Surrogate-model predictions

monoclinic HfO2 (P21/c), single Sc atom replacing Hf and the Mn_i defect side by side by estimated HSE06 (remark: shallow levels aren't counted) -> ε(0/-1) referenced to the valence band edge 3.75 eV